Surrogate-model predictions

When the trigonal hafnium diselenide (0001)/orthorhombic YCuS₂(001) interface is calculated with estimated r2SCAN+rVV10, the separation work is 0.31 J m-2. We ran estimated r2SCAN+rVV10 on the hexagonal hafnium(0001)/trigonal SrMg₂Sb₂(0001) interface (remark: this method failed a lab check: work of separation) and found that its separation work is 1.62 J m-2.